Machine-learning estimates, not calculations

α-quartz SiO$_{2}$, complex formed by a barium dopant on a silicon site and a copper dopant on a silicon site by ML-predicted hybrid DFT (HSE06) (remark: shallow levels aren't counted) → transition level below conduction band (+1/0) 6.48 eV